La5Pu3Se8 (lanthanum plutonium selenide) in No. 166 by ML-r2SCAN+rVV10 → percentage of solar radiation absorbed by an opaque slab 54 %
Zr3AuPt2Zn2In in No. 38 by ML-r²SCAN → E_coh (SOC) 4.8 eV/atom
PtPd4Zn5 intermetallic in No. 123 by ML-r²SCAN → small-sphere absorption in water over the 400–700 nm range 25 μm²/μm³
AlY15O24 (aluminum yttrium oxide) in No. 12 by ML-r²SCAN → maximum longitudinal phonon frequency at the Gamma point 684 1/cm